Task: estimate the ML-HSE06 + SOC result for a GaAs/Si heterostructure, strained to InP (001) (remark: this method failed a lab check).
Answer: CBO (Si − GaAs) -0.4 eV

Task: estimate the ML-DFT-r2SCAN result for the (010) surface of Pd2Hf3S8 in Pbam (from the bulk band edges).
Answer: VBM depth below vacuum 6.1 eV

Task: estimate the ML-DFT-HSE06 result for Cs₂AuPO₄ in R3̄m.
Answer: estimated electronic band gap 3.7 eV

Q: What does ML-r²SCAN+U and HSE06 give for KCoF₃ in Pm3̄m?
A: The static dielectric constant is 7.

Q: What does ML-DFT-r2SCAN give for Y₁₈Zn₂Ni₆Sb in Cmcm?
A: The unscreened plasma frequency is 1.4 eV.

Task: estimate the ML-r²SCAN+rVV10 result for C₃₄H₂₀CaO₈ in P1̄.
Answer: average electron effective mass 8 m_0

Q: What does ML-HSE06 + SOC give for a Ga₀.₆₈₇₅Al₀.₃₁₂₅As/GaP₀.₅As₀.₅ heterostructure, strained to GaAs (110) (remark: this method failed a lab check)?
A: The VBO (Al₀.₃₁₂₅Ga₀.₆₈₇₅As − GaAs₀.₅P₀.₅) is 0.0 eV.

Task: estimate the ML-r²SCAN+rVV10 result for KTlIn₂Br₄ in P2/m.
Answer: modulus of rigidity (G) 7 GPa

Task: estimate the ML-DFT-r2SCAN result for SbPSe glass (atomic ratio Sb:P:Se = 27:8:65) (remark: a learned potential made the glass).
Answer: total dielectric constant (electronic + ionic) 22

Q: What does ML-r²SCAN+rVV10 give for the cubic V₃Ge(100)/L12 NbIr₃(100) interface (remark: this method failed a lab check)?
A: The work of separation (WoS) is 5.7 J m-2.

Task: estimate the ML-r²SCAN+rVV10 result for Cs4MgBe3Ag4S8 in Cmme.
Answer: bulk elastic modulus 33 GPa

Q: What does ML-DFT-r2SCAN give for a La₂Sb contact on AlN(0001)?
A: The areal energy density of the interface is 1.4 J m-2.

Task: estimate the ML-DFT-r2SCAN result for the (112̄0) surface of SrYSi₄N₇ in P6₃mc.
Answer: VBM depth below vacuum 5.6 eV

Q: What does ML-DFT-r2SCAN give for a dilute solid solution of calcium in Re in Im3̄m?
A: The solution energy relative to the elemental solute is 3.2 eV.

Q: What does ML-r²SCAN with HSE06 band edges give for interstitial As in K2LiAsO4 in P212121 (in the growth that favours it most) (remark: further charges may be stable)?
A: The defect formation energy E^f for a mid-gap Fermi level is 3.6 eV.

Task: estimate the ML-DFT-PBEsol result for a neutral oxygen vacancy defect in ZnGa₂O₄ in Fd3̄m (at the O-rich extreme).
Answer: E_f 5.1 eV